Estimated by a model fitted to DFT

We ran surrogate r2SCAN+rVV10 on R-3m RbTbSe2(0001) on Fm-3m KCl(100) and found that its work of separation per unit area is 0.17 J m-2. When Imm2 Cu₂GeTe₃(010) deposited on P6₃/mmc TaS₂(0001) is calculated with surrogate r2SCAN+rVV10, the work of separation per unit area is 0.37 J m-2. When P6₃/m Nb₃Se₄(101̄0) deposited on Im3̄m W(110) is calculated with surrogate r2SCAN+rVV10, the work of separation per unit area is 2.15 J m-2. We ran surrogate r2SCAN+rVV10 on I4/mmm TaNi₂(001) deposited on I4₁/a HfGeO₄(001) (remark: this method failed a lab check: work of separation) and found that its work of separation per unit area is 1.62 J m-2. When Fm3̄m HgF₂(110) deposited on Pna2₁ CdP₂(100) is calculated with surrogate r2SCAN+rVV10, the work of separation per unit area is 1.43 J m-2. We ran surrogate r2SCAN+rVV10 on Fm-3m Al(100) on Pnma Sb2Se3(100) (remark: this method failed a lab check: work of separation) and found that its work of separation per unit area is 0.72 J m-2. We ran surrogate r2SCAN+rVV10 on P4/nmm HfSiS(001) deposited on P4₁2₁2 TeO₂(100) (remark: this method failed a lab check: work of separation) and found that its work of separation per unit area is 0.24 J m-2. When C2/m CoGe(001) on P-43m Cu3TaSe4(100) is calculated with surrogate r2SCAN+rVV10 (remark: this method failed a lab check: work of separation), the work of separation per unit area is 1.63 J m-2.